Estimated by a model fitted to DFT

- monoclinic HfO2, O at a Hf site beside La substituting for Hf: ML-HSE06 fixed-charge binding energy (q = -3) 0.62 eV
- HfZrO4 [Pc], copper at a zirconium site next to an Y_Zr substitution, an ordered alloy: surrogate HSE06 charge-conserving binding energy for Cu_Zr(+1) + Y_Zr(-1) → Cu_Zr–Y_Zr(0) 0.92 eV
- diamond cubic Si [Fd-3m], extra, interstitial Li atom paired with a Ni_i interstitial: ML-HSE06 binding energy (positive if they attract) (between neutral defects) 0.08 eV
- bixbyite In2O3 [Ia-3], Be on In's site next to Ca on In's site: ML-predicted HSE06 binding energy evaluated at the conduction band's bottom -0.19 eV